Output of a DFT surrogate for materials that may not exist (not calculations).

ML-r2SCAN+U+rVV10 gives KIn2PuI6 (C2/m) an electron band mass of 21.9 m0.
ML-HSE06 on a learned potential's paths gives La migration by the vacancy mechanism in La3VO7 (Cmcm) (charge: 3, path: the easiest) an activation barrier for hopping of 1.47 eV.